Properties predicted by machine learning for possibly hypothetical materials (not simulated directly)

When the In₄CdAs₄S(112̄0) surface in R3m, #160 is calculated with ML-r²SCAN, the surface energy σ is 0.5 J/m^2.

We ran ML-LDA on the IrBi₂Ni₃V₂Nb₈(011) surface in P1, #1 and found that its surface energy σ is 2.2 J/m^2.

We ran ML-r²SCAN+rVV10 on the WTa₂Sb(210) surface in P4₂/mmc, #131 and found that its surface energy σ is 2.5 J/m^2.

When the Ga₃Zn₃GdTb₂Ge₆(010) surface in Pm, #6 is calculated with ML-r²SCAN, the surface energy σ is 0.9 J/m^2.